Estimated by a model fitted to DFT

estimated HSE06 predicts that a complex of Ag on the Si site and interstitial Mn in diamond cubic Si (Fd-3m) has a charge-conserving binding energy for Ag_Si(0) + Mn_i(+2) → Ag_Si–Mn_i(+2) of 1.08 eV.